Estimated by a model fitted to DFT

According to estimated r2SCAN+rVV10, the rhodium (100) [Fm3̄m]/Mo₃Al₂C (100) [P4₁32] interface has an interface separation energy of 5 J/m².